Surrogate-model predictions for materials that may not exist

ML-r2SCAN shifted to the HSE06 gap run on orthorhombic lithium titanyl arsenate in #62 finished: onset of direct absorption at 10 per μm = 5.5 eV
ML-r2SCAN shifted to the HSE06 gap run on Li3Zr2Al3V3Sb2Ir5 in P21 finished: onset of direct absorption at 10 per μm = 1.8 eV
ML-r2SCAN+U shifted to the HSE06 gap run on Ra2MnCrO6 in P41 finished: onset of direct absorption at 10 per μm = 3.0 eV
ML-r2SCAN+U+rVV10 shifted to the HSE06 gap run on monoclinic Br4CsMnRb in #11 finished: onset of direct absorption at 10 per μm = 5.7 eV
ML-r2SCAN shifted to the HSE06 gap run on monoclinic As4O12Si in #14 finished: onset of direct absorption at 10 per μm = 5.7 eV
ML-r2SCAN+rVV10 shifted to the HSE06 gap run on monoclinic CeCl8Ge2Na in #10 finished: onset of direct absorption at 10 per μm = 6.4 eV
ML-r2SCAN+U shifted to the HSE06 gap run on triclinic O11Si4V2 in #1 finished: onset of direct absorption at 10 per μm = 4.6 eV
ML-r2SCAN+U shifted to the HSE06 gap run on monoclinic Cs9F2Ge4O20U3 in #10 finished: onset of direct absorption at 10 per μm = 5.7 eV
ML-r2SCAN shifted to the HSE06 gap with spin–orbit coupling run on orthorhombic AtCl3Rb4 in #65 finished: onset of direct absorption at 10 per μm = 5.4 eV
ML-r2SCAN+U shifted to the HSE06 gap run on triclinic CuMn2O9Sr4 in #1 finished: onset of direct absorption at 10 per μm = 4.1 eV
ML-r2SCAN+rVV10 shifted to the HSE06 gap run on C16H19ClO3Te in P1 finished: onset of direct absorption at 10 per μm = 4.4 eV
ML-r2SCAN shifted to the HSE06 gap with spin–orbit coupling run on triclinic Bi4HgSe4Te4Zn in #2 finished: onset of direct absorption at 10 per μm = 1.2 eV
ML-r2SCAN+rVV10 shifted to the HSE06 gap run on orthorhombic Br4KLiRb2 in #63 finished: onset of direct absorption at 10 per μm = 6.4 eV
ML-r2SCAN+rVV10 shifted to the HSE06 gap run on Tl2SrCuCl5 in Cmc21 finished: onset of direct absorption at 10 per μm = 4.6 eV
ML-r2SCAN+rVV10 shifted to the HSE06 gap run on K3Rb6AlBiAs3 in P-1 finished: onset of direct absorption at 10 per μm = 1.9 eV
ML-r2SCAN+U shifted to the HSE06 gap run on monoclinic Ba5Co5FO13 in #9 finished: onset of direct absorption at 10 per μm = 2.6 eV
ML-r2SCAN shifted to the HSE06 gap run on triclinic As4CdO14Rh2 in #2 finished: onset of direct absorption at 10 per μm = 4.2 eV
ML-r2SCAN shifted to the HSE06 gap with spin–orbit coupling run on monoclinic BaBi10CaLi26 in #8 finished: onset of direct absorption at 10 per μm = 1.7 eV
ML-r2SCAN+rVV10 shifted to the HSE06 gap run on triclinic H25C27N2Cl3O10 in #2 finished: onset of direct absorption at 10 per μm = 3.5 eV
ML-r2SCAN+U shifted to the HSE06 gap run on orthorhombic MnO6Ra2Te in #69 finished: onset of direct absorption at 10 per μm = 4.2 eV
ML-r2SCAN+rVV10 shifted to the HSE06 gap run on cubic Cl8CuLi7 in #225 finished: onset of direct absorption at 10 per μm = 7.1 eV
ML-r2SCAN+U+rVV10 shifted to the HSE06 gap run on monoclinic Cl6FeRbSc in #5 finished: onset of direct absorption at 10 per μm = 5.3 eV
ML-r2SCAN shifted to the HSE06 gap run on orthorhombic CaCoO4Rh in #62 finished: onset of direct absorption at 10 per μm = 3.0 eV
ML-r2SCAN+rVV10 shifted to the HSE06 gap run on Li2SnOsCl8 in P-1 finished: onset of direct absorption at 10 per μm = 2.8 eV
ML-r2SCAN+U shifted to the HSE06 gap run on triclinic Ag2CeI6Na in #2 finished: onset of direct absorption at 10 per μm = 4.9 eV
ML-r2SCAN shifted to the HSE06 gap run on monoclinic LiSSb in #14 finished: onset of direct absorption at 10 per μm = 2.0 eV
ML-r2SCAN shifted to the HSE06 gap run on monoclinic Ag7F15Li2 in #8 finished: onset of direct absorption at 10 per μm = 2.1 eV
ML-r2SCAN+rVV10 shifted to the HSE06 gap run on tetragonal Bi5Br4I4La3O8 in #119 finished: onset of direct absorption at 10 per μm = 3.6 eV
ML-r2SCAN shifted to the HSE06 gap run on LaCO3 in Pnma finished: onset of direct absorption at 10 per μm = 5.9 eV
ML-r2SCAN shifted to the HSE06 gap run on monoclinic LaLiO6Ti2 in #15 finished: onset of direct absorption at 10 per μm = 5.8 eV
ML-r2SCAN shifted to the HSE06 gap with spin–orbit coupling run on cubic K2NpO6Sc in #225 finished: onset of direct absorption at 10 per μm = 3.8 eV
ML-r2SCAN+rVV10 shifted to the HSE06 gap run on monoclinic K4O5S in #11 finished: onset of direct absorption at 10 per μm = 6.0 eV